MgInAl2 (space group P4mm); ML-r²SCAN; C11 87 GPa